Rough figures, taken from calculations and perturbed at random

approximate HSE06 predicts that a complex of zirconium substituting for hafnium and interstitial oxygen in monoclinic HfO2 has a location of ε(0/-2) above the valence band edge of 2.61 eV.